Crystal; Theory; Remark; Work of separation [J/m²]
HfSe3(001) on AlN(0001)B, coincidence cell 2; ML-r²SCAN+rVV10; this method failed a lab check; 0.64
TmIn3(100) on SrHg(111); ML-r²SCAN+rVV10; this method failed a lab check; 1.53
InSe(0001) [P6_3/mmc] on LaFeO3(110), coincidence cell 3; ML-r²SCAN+rVV10; this method failed a lab check; 0.30
MgSe(100) on Ta3N5(001); ML-r²SCAN+rVV10; this method failed a lab check; 1.03
rhombohedral CuAlO2(01-12) on PbF2(111), coincidence cell 2; ML-r²SCAN+rVV10; this method failed a lab check; 0.90
LaRh2(100) on YN(100); ML-r²SCAN+rVV10; this method failed a lab check; 1.98
CaS(100) on Ca3BN3(100); ML-r²SCAN+rVV10; this method failed a lab check; 0.85
P6/mmm VB2(10-12) on Fm-3m CaSe(100), fit 2; ML-r²SCAN+rVV10; this method failed a lab check; 1.36